Machine-learned estimates follow: all values approximate what the named method would give, and none is a calculation or measurement. Some random noise has been added.

With ML-predicted r2SCAN+rVV10, the relaxed work of separation (impurity left on the energetically preferred surface) for the tin(100)/dimolybdenum nitride (101) junction incorporating 1/4 ML of S (remark: this method has passed no lab check, and failed one on pairs that react) is 1.3 J m⁻².
Result for the Ru_Ge-Se_Ge complex in zinc-blende SiGe (an ordered alloy), ML-predicted HSE06 level, binding energy (positive if they attract) (between neutral defects): 1.2 eV.
Turning to the chromium-manganese pair (CrB–MnB) in zinc-blende boron nitride, the ML-predicted HSE06 binding energy E_b (> 0 is attractive) for neutral pair from neutral constituents amounts to 0.42 eV.
Applied to a single Cr interstitial in the interfacial region of HfGe (FeB type)/silicon(111) (remark: an idealized interface), ML-predicted r²SCAN gives the best-site segregation energy as -3.3 eV.
With exchange and correlation described by ML-predicted HSE06, the complex binding energy (isolated defects minus complex) for neutral pair from neutral constituents for N on C's site next to interstitial Au in C (Fd-3m) is about 5.0 eV.
